# Neural-network predictions for possibly hypothetical materials (not simulated directly)

Within ML-HSE06 + SOC, the interface of In$_{0.5}$Ga$_{0.5}$P with GaAs$_{0.5}$P$_{0.5}$ on AlAs$_{0.9375}$P$_{0.0625}$(001) (remark: this method failed a lab check) is found to have a CBO (GaAs$_{0.5}$P$_{0.5}$ relative to In$_{0.5}$Ga$_{0.5}$P) of 0.10 eV. Within ML-r2SCAN with HSE06 band edges, a $\mathrm{H_{O}}$ center in V$_2$WO$_8$ in Cm (remark: further charges may be stable) is found to have a (0/+) donor level above the valence band of 2.30 eV. Co2MnGa in Fm-3m was studied in ML-PBEsol, where its electron-phonon resistivity at 300 K equals 32.7 uOhm cm. amorphous zirconium lanthanum oxynitride (La/(Zr+La) = 0.2, N/(N+O) = 0.2) was studied in ML-r2SCAN (remark: a learned potential made the glass), where its static dielectric constant ε$_0$ equals 26.4. Within ML-r2SCAN+rVV10, Ba$_2$K$_2$Bi$_5$ in P4/mmm is found to have a shear modulus G of 11.8 GPa. A $\mathrm{Be_{Cr}}$ center in K$_3$Cr$_3$SiS$_7$ in P6$_3$/m was studied in an ML model of the study of a defect (r2SCAN+rVV10, against HSE06's band edges, with one trapped carrier's self-interaction removed) (remark: further charges may be stable), where its defect formation enthalpy at mid-gap E$_F$ under the growth conditions most favourable to the defect equals 1.06 eV. Within ML-r2SCAN, amorphous Ge41Sb4Si9Ga46 (remark: a learned potential made the glass) is found to have a static dielectric constant ε$_0$ of 21.0. PbSe(111)/Ag$_2$SeO$_4$(011) was studied in ML-r2SCAN+rVV10 with HSE06 band edges, where its VBO (PbSe relative to Ag$_2$SeO$_4$) equals 1.70 eV. YPt2Ga2 in P-421m was studied in ML-r2SCAN+rVV10, where its bulk modulus B equals 141 GPa. Within ML-r2SCAN+rVV10, CsTa₉Cu₃Ag₃S₂₂ in P4/nmm is found to have a bulk modulus B of 44.2 GPa. Within ML-r2SCAN+rVV10, HfTaSe4 in C2/m is found to have an estimated bandgap of 0.00 eV. BaAg$_2$SbTe$_4$ in I222 was studied in ML-HSE06, where its estimated bandgap equals 0.00 eV. amorphous Sn63Al25B12 oxide was studied in ML-r2SCAN+rVV10 (remark: a learned potential made the glass), where its elastic modulus equals 133 GPa. The (11-20) surface of ReGa31Sb8As24 in R3m (from the bulk band edges) was studied in ML-r2SCAN+rVV10, where its ionization potential equals 4.69 eV. a film of Ti$_3$Al(0001) on TiAl(101), lattice match 3 was studied in ML-r2SCAN+rVV10 (remark: this method failed a lab check), where its interface separation energy equals 4.18 J m-2. Within ML-r2SCAN, the TiC/AlP(110) metal-semiconductor junction is found to have an areal energy density of the interface of 0.78 J m-2.